{"formula": "Sn₃ZnPd₄Ca₂", "sg": "#115", "xc": "ML-r2SCAN", "E_coh [eV/atom]": 3.85}
{"formula": "Ge2RhGa", "sg": "P2/c", "xc": "ML-r2SCAN", "E_coh [eV/atom]": 4.25}
{"formula": "SnAg₂CdVGeTe₆", "sg": "#2", "xc": "ML-r2SCAN+rVV10", "E_coh [eV/atom]": 3.15}
{"formula": "RuK₄O₄", "sg": "#12", "xc": "ML-r2SCAN+rVV10", "E_coh [eV/atom]": 3.85}
{"formula": "SnMoNb₆", "sg": "#200", "xc": "ML-r2SCAN", "E_coh [eV/atom]": 6.06}
{"formula": "BiHf₂Ba₆", "sg": "#14", "xc": "ML-r2SCAN", "E_coh [eV/atom]": 3.08}
{"formula": "Y2MnNiAl4", "sg": "Amm2", "xc": "ML-r2SCAN", "E_coh [eV/atom]": 4.34}
{"formula": "Ga₅Zr₃Ba₂", "sg": "#115", "xc": "ML-r2SCAN", "E_coh [eV/atom]": 3.96}
{"formula": "Al₁₂Sc₁₁TlN₂₄", "sg": "#6", "xc": "ML-r2SCAN", "E_coh [eV/atom]": 5.88}
{"formula": "Cu₂ZnCr", "sg": "#129", "xc": "ML-r2SCAN", "E_coh [eV/atom]": 3.18}
{"formula": "LaNiAsPd2Rh", "sg": "I-4m2", "xc": "ML-r2SCAN", "E_coh [eV/atom]": 4.86}
{"formula": "Pt₂Zr₄C", "sg": "#227", "xc": "ML-r2SCAN", "E_coh [eV/atom]": 6.99}
{"formula": "phosphonium bromide", "sg": "#129", "xc": "ML-r2SCAN+rVV10", "E_coh [eV/atom]": 2.67}
{"formula": "Al₃AsP₂", "sg": "#157", "xc": "ML-r2SCAN+rVV10", "E_coh [eV/atom]": 4.24}
{"formula": "K3Sc3ZrS8", "sg": "R-3m", "xc": "ML-r2SCAN+rVV10", "E_coh [eV/atom]": 5.10}
{"formula": "CaSr3Pu2Te9", "sg": "Cm", "xc": "ML-r2SCAN", "E_coh [eV/atom]": 3.78}
{"formula": "PbF₃", "sg": "#167", "xc": "ML-r2SCAN", "E_coh [eV/atom]": 3.48}
{"formula": "ScThN2", "sg": "R-3m", "xc": "ML-r2SCAN", "E_coh [eV/atom]": 6.73}
{"formula": "PbKRbO₃", "sg": "#15", "xc": "ML-r2SCAN", "E_coh [eV/atom]": 3.50}
{"formula": "AlIn₂Cu₁₄SiNi₁₄", "sg": "#85", "xc": "ML-r2SCAN", "E_coh [eV/atom]": 4.22}
{"formula": "Zr₆NiCl₁₅", "sg": "#229", "xc": "ML-r2SCAN", "E_coh [eV/atom]": 4.65}
{"formula": "In₃BiTe₆", "sg": "#1", "xc": "ML-r2SCAN+rVV10", "E_coh [eV/atom]": 2.88}
{"formula": "Sn₆CoDy₂", "sg": "#65", "xc": "ML-r2SCAN", "E_coh [eV/atom]": 4.04}
{"formula": "AuNb₂", "sg": "#136", "xc": "ML-r2SCAN", "E_coh [eV/atom]": 5.61}
{"formula": "BiPd₆Rh", "sg": "#156", "xc": "ML-r2SCAN+rVV10", "E_coh [eV/atom]": 4.40}
{"formula": "IrHf₂N₂", "sg": "#139", "xc": "ML-r2SCAN", "E_coh [eV/atom]": 7.48}
{"formula": "Ca2Rh5GaSi2", "sg": "P4/mbm", "xc": "ML-r2SCAN", "E_coh [eV/atom]": 5.21}
{"formula": "Mo₂SeI₂BrN₃O₃", "sg": "#62", "xc": "ML-r2SCAN+rVV10", "E_coh [eV/atom]": 4.19}
{"formula": "Zr₂Ni₂Ti", "sg": "#59", "xc": "ML-r2SCAN", "E_coh [eV/atom]": 5.45}
{"formula": "FeLaRb₂O₄", "sg": "#17", "xc": "ML-r2SCAN", "E_coh [eV/atom]": 4.96}
{"formula": "BaCaPuSeO6", "sg": "P63mc", "xc": "ML-r2SCAN", "E_coh [eV/atom]": 5.32}
{"formula": "TiCu₂K₂Te₄", "sg": "#21", "xc": "ML-r2SCAN+rVV10", "E_coh [eV/atom]": 3.56}